Estimates, from a fitted model

# ML-estimated refractive index; ML-estimated Debye temperature [kelvin]
PrYO3 = 2.07, 442
Pt0.85Pd0.15S = 3.59, 234
Ca0.0588Mn0.9212Fe0.01Sn0.97Sc0.04B2O6 = 1.83, 570
Fe0.9B1.1O3 = 2.13, 704
Rb2SeI6 (#225) = 2.92, 109
Ba0.99Sr0.01Er2O4 (#62) = 1.98, 374
EuCrO2.9N0.1 = 2.61, 490
K2Al2CS6 = 1.89, 228